Approximate values from a learned model for real and hypothetical materials

Calculations on CaZnBr2Cl2 (R3, No. 146) with ML-r²SCAN+rVV10 shifted to the HSE06 gap yield a Δn (long-wavelength limit) of 0.028.

Calculations on Sr2CaSe3 (P-3m1, No. 164) with ML-r²SCAN+rVV10 yield a phonon contribution to the Helmholtz free energy (T = 200 K) of -3.6 meV/atom.

Calculations on Ti6Sn2N (P-3m1, No. 164) with ML-r2SCAN yield a total DOS at the Fermi energy calculated with SOC of 0.66 per eV per atom.

Calculations on AgCuAl2Te4 (I-4, No. 82) with ML-HSEsol yield a mean atomic volume of 28.2 Å3/atom.

Calculations on VPdAu (Imm2, No. 44) with ML-r2SCAN yield a speed of sound (transverse waves) of 2.31 km/s.

Calculations on NiRhC (P2_1/m, No. 11) with ML-r2SCAN yield an elastic modulus (E) of 209 GPa.

Calculations on VNi4Pt (F-43m, No. 216) with ML-r2SCAN yield an interband part of Im ε(ω) at a photon energy of 1.5 eV of 51.8.

With ML-r2SCAN, we obtain for PbVO4 (Pnnm, No. 58) a total infrared absorption intensity of 6409 km/mol.

With ML-r²SCAN+rVV10, we obtain for BaPbCl4 (P4/mmm, No. 123) an electron effective mass in the ab plane of 0.40 m₀.

Calculations on SrCu8P4 (I4/m, No. 87) with ML-r2SCAN yield a mean ε2 over 800–2500 nm (interband only, no Drude term) of 13.2.

With ML-r2SCAN, we obtain for CaYPt2 (P4/mmm) an interband part of Im ε(ω) at a photon energy of 0.75 eV of 9.8.

Calculations on Sr2MgGa3Ge4 (P-4m2) with ML-r2SCAN yield a solar energy absorption of an opaque layer of 40.8 %.

Calculations on Zn2Li5Sn (P2/m, No. 10) with ML-r2SCAN yield a solar energy absorption of an opaque layer of 37.3 %.

Calculations on KFe12Ge6 (P-62m, No. 189) with ML-r2SCAN yield a lateral contraction ratio ν of 0.293.

With ML-r2SCAN, we obtain for NiBi (P4/mmm) a theoretical density of 11.5 g/cm³.

Calculations on Ca2Ti9V4SiO24 (Cmce, No. 64) with ML-r²SCAN+U yield a zero-point energy of 71.6 meV/atom.